Rough figures, taken from calculations and perturbed at random.

Using approximate DFT-r2SCAN, we find that the three-dimensional migration energy for Ti migration by the vacancy mechanism in Ta (Im-3m, bcc, on Ta's site, paired with a vacancy of Ta) is about 0.63 eV.
Within the approximate DFT-HSE06 approximation, the three-dimensional migration energy for Sn interstitial migration in calcium difluoride (Fm-3m, fluorite-type, +2 charge state) (remark: r2SCAN's barrier changed by -0.37 eV from the smaller supercell to the larger, so it may not be converged in the cell's size) takes the value about 2.40 eV.
Note that the approximate DFT-r2SCAN migration energy barrier E_m parallel to the (0 0 1) plane for the Ca–vacancy pair moving on the Al sublattice in aluminium oxide (R-3c, corundum, -4 charge state) (remark: 2 of the search's elastic bands or relaxations gave no result, which could hide a lower path; The guest and the vacancy have formal charges of one sign, so they may repel, and be kept together only by the definition) is about 2.6 eV.
The migration energy barrier E_m parallel to the (0 0 1) plane that approximate DFT-r2SCAN assigns to S migration by the vacancy mechanism in ZnO (P63mc, wurtzite, on O's site, paired with a vacancy of O, charge +2) is about 1.6 eV.
Q: What is the approximate DFT-HSE06 migration energy barrier E_m parallel to the (1 0 0) plane for Au interstitial migration in hafnium dioxide (P21/c, monoclinic, -1 charge state) (remark: The r2SCAN search in 96 sites also met a path whose top is at only about 1.6 eV)? A: about 2.3 eV.
According to approximate DFT-r2SCAN, the E_mig along [0 0 1] for Pd migration by the interstitial mechanism in Si2N2O (Cmc21, orthorhombic, charge 0) equals about 0.34 eV.
The entry for Mn interstitial migration in germanium (Fd-3m, diamond-cubic, +2 charge state, unpaired electrons: 5) records the approximate DFT-r2SCAN three-dimensional migration energy as 0.14 eV.
Going by approximate DFT-HSE06, the E_mig along [0 0 1] for Zr interstitial migration in hafnium(IV) silicate (I41/amd, zircon-type, +2 charge state) should be 0.2 eV.
Estimated migration energy barrier E_m parallel to the (0 1 0) plane for Zr migration by the vacancy mechanism in HfO2 (Pca21, polar orthorhombic, on Hf's site, paired with a vacancy of Hf, charge -4) (remark: The r2SCAN search in 96 sites also met a path whose top is at only about 2.3 eV) (approximate DFT-r2SCAN): 2.88 eV.
